Values estimated by a neural network for materials that may not exist.

Calculations on monoclinic Ti$_3$CS$_3$ [P2$_1$/m] with ML-r²SCAN yield a reflectance at 550 nm of 40.1 %.
Calculations on hexagonal YZr$_{10}$Zn$_2$ [P6$_3$22] with ML-r²SCAN yield a cohesion energy of 4.92 eV atom⁻¹.
Calculations on orthorhombic Hf$_2$Pt$_2$Cu [Immm] with ML-r²SCAN yield an interband contribution to ε$_2$ at 0.75 eV of 38.9.
Calculations on a Cr atom occupying a Zn lattice site ($\mathrm{Cr_{Zn}}$) in triclinic Sr$_8$Be$_3$ZnAs$_8$ [P-1] (in the growth that favours it most) with ML-r²SCAN+rVV10 with HSE06 band edges (remark: further charges may be stable) yield a formation energy in the +2 charge state with the Fermi level at the valence band maximum of 0.18 eV.